Output of a DFT surrogate for real and hypothetical materials (not simulated directly).

1. HfZr3Ti2N8(10-13) surface [P3m1]: ML-r2SCAN surface formation energy 1.51 J/m2
2. SrMg(OH)4·H2O [P-1]: ML-r2SCAN (remark: without LO-TO splitting) maximum zone-center phonon frequency (no LO-TO splitting) 3775 cm^-1
3. Ba2AlWO6 [I4/m], V(O)^0 defect, O-rich limit: ML-r2SCAN E_form 6.02 eV
4. Cu2ZnSiSeS3 [Cm], F(S) defect, in the growth environment that most promotes this defect: ML-r2SCAN with HSE06 band edges (remark: further charges may be stable) midgap formation energy 1.79 eV
5. AlRhSe4 [P2_1/c]: ML-r2SCAN shear modulus G 55 GPa
6. K4Sr9ZnBi2P6(001) surface [P-1]: ML-r2SCAN+rVV10 surface formation energy 0.46 J/m2
7. CdPr2Se4(100) surface [I-42d]: ML-r2SCAN E_ads of H2O (r2SCAN) -0.92 eV
8. ZrN(100)–1L-α-In2Se3 (tetrahedral In down) interface: ML-r2SCAN+rVV10 with HSE06 band edges (remark: this method failed a lab check) n-type Schottky barrier height -0.02 eV
9. In2WN4 [P4_122], V(W) defect, in the growth environment that most promotes this defect: ML-r2SCAN with HSE06 band edges (remark: further charges may be stable) midgap formation energy 4.58 eV
10. non-crystalline In2O3-Ga2O3-SiO2 (molar ratio 56.1:30.8:13.1): ML-r2SCAN+rVV10 (remark: a learned potential made the glass) modulus of elasticity in tension 107 GPa
11. CuBiTiS4 [C2/m]: ML-r2SCAN shear modulus G 27.6 GPa
12. Ca2Pt3ZnFe4 [P-4m2]: ML-r2SCAN bulk modulus 112 GPa
13. P42/mnm MgF2(110) on P4/nmm Ba2OTe(001): ML-r2SCAN+rVV10 with HSE06 band edges VBO (MgF2 − Ba2OTe) -6.05 eV
14. non-crystalline Al42Te30As23S5: ML-r2SCAN (remark: a learned potential made the glass) low-frequency dielectric constant 13.2
15. PbSiSe3 [R3], temperature: 300: ML-r2SCAN+rVV10 direction-averaged phonon thermal conductivity of the isotopically pure crystal at 300 K from the Boltzmann transport equation with r2SCAN 0.65 W/(m·K)
16. non-crystalline Si0.34B0.34Al0.32O0.87N0.53: ML-r2SCAN with HSE06's shift (remark: a learned potential made the glass; this method failed a lab check) predicted Tauc bandgap Eg 5.30 eV
17. RaHI [P4/nmm]: ML-HSE06 ε_inf 4.02
18. YIn3–InAlAs2(001) interface: ML-r2SCAN with HSE06 band edges (remark: this method failed a lab check) n-type Schottky barrier height 0.20 eV
19. non-crystalline CaO-HfO2 (molar ratio 60:40): ML-r2SCAN+rVV10 (remark: a learned potential made the glass) formation energy -3.43 eV atom⁻¹
20. ZnLa2Te4 [Pnma]: ML-r2SCAN+rVV10 predicted energy band gap 1.53 eV
21. non-crystalline B2O3-Bi2O3-BaO-TeO2 (molar ratio 29.5:22:25.8:22.7): ML-r2SCAN (remark: a learned potential made the glass) low-frequency dielectric constant 14.5
22. MoIr on AlSb(110): ML-r2SCAN with HSE06 band edges (remark: this method failed a lab check) n-type Schottky barrier height 0.89 eV
23. Au2Pd4GeP3 [P4mm]: ML-r2SCAN unscreened plasma frequency 4.59 eV
24. NbZn2 [P6_3/mmc]: ML-r2SCAN+rVV10 unscreened plasma frequency 2.54 eV
25. Fe5CoGe2 [Pn-3m], (110) surface: an ML model of the study of adsorption in HSE06+D4 (starting from r2SCAN's structures) ΔE_H* (HSE06+D4) -0.95 eV
26. LuNiSn2(131) surface [Cmcm]: ML-RPBE adsorption energy of CO calculated with the RPBE functional -1.36 eV
27. non-crystalline HfO2-TiO2-ZrO2 (19 mol% TiO2 and 7 mol% ZrO2, balance HfO2): ML-r2SCAN (remark: a learned potential made the glass) low-frequency dielectric constant 21.1
28. non-crystalline SiO2/ZrO2-doped Sc2O3 (10.9 mol% SiO2 and 7.3 mol% ZrO2): ML-r2SCAN with HSE06's shift (remark: a learned potential made the glass; this method failed a lab check) predicted Tauc bandgap Eg 5.43 eV
29. SrGe(CO3)2 [R-3], Sr and Ge on each other's sites, charge: 0: ML-r2SCAN+U formation energy of a close antisite pair 0.40 eV
30. Zn2GeSnN4 [I-4], Zn migration by the vacancy mechanism, charge: 2, path: the easiest: ML-HSE06 on a learned potential's paths Em 2.00 eV
31. BiMg2O2(VO4) [Cmcm], (130)-oriented surface: ML-r2SCAN surface formation energy 0.81 J/m2
32. Cd4TeSe2S [I-42m], (102) surface, from the bulk band edges: ML-HSE06 E_vac − E_VBM 6.17 eV